Estimates, from a fitted model

# ML-estimated index of refraction
Cs2MoBr6 2.05
LaTlS2 2.61
Ca3MnTe3O13 1.84
EuBr3 2.08
InCuSr0.0018Ca0.0282O2 2.22
Er2Te3O9 2.06
Rb2SiCl6 1.63
Ca1.03Mn0.84Mg0.1104Co0.0046Fe0.015Ti2O6 2.36
Ba2SrH4Cl6O18 1.58
MgH4NF3 1.39
Ga0.3B0.7N 2.13
LiTiCHO5 (P-1, #2) 1.83
Na5Y2InHg2S9 2.29
FeSnBr6 2.14
SrHgS2 (R-3m, #166) 2.44
CsNa3Ga2SnS7 2.03